Estimates, from a fitted model

Columns: ML-estimated thermal conductivity [W/(m K)]; ML-estimated bulk modulus [GPa]; ML-estimated atomic volume Ω [Å³]; ML-estimated Debye temperature Θ_D [K]
Na3BiTe3: 0.52 18.7 32 153
Ge3SP4: 6.6 35.8 21 318
V4ZnSeO13: 1.71 52 13.3 367
RbIn2Ag5Te3Se3: 0.280 33.7 28 144
Bi3B5: 19.6 62 17.3 249
VBrNF: 2.58 24.3 17.6 222
TaSr2: 10.4 22.2 38 140
MnRuFeO4: 5.5 160 11.1 446
SnCrSbSe4: 0.77 44.2 25 205
Cd0.21Be0.79Te (F-43m, no. 216): 8.2 59 24 268
Mg0.94Zn0.06As0.968: 1.81 54 22 312
Tl3HSe3: 0.379 19.0 26 109
Al0.91B0.09N: 14.9 216 10.2 944
Ca1.008Mg0.984V0.003Fe0.002Mn0.003C2O6: 5.9 97 10.6 580
YbNi2As2: 17.4 104 15.6 264
I4/mmm YbGa0.9Cu11.1: 61 124 13.2 313
SiCoPd: 12.2 196 12.5 384
Zr3N3.71Se0.132O0.088: 5.9 212 11.8 554
Al2H9NO11V2: 2.10 49.5 9.5 492
Sc4Si9SbH6N13: 7.8 75 12.7 529
EuSn2C2O6F2: 1.69 34.0 15.6 250
Zn4Zr3S10: 1.65 52 21 289
Pb0.996S0.976Cl0.0011I0.0269: 1.55 51 26 188
BaV2H4O4 (C2/c, no. 15): 1.88 55 10.7 382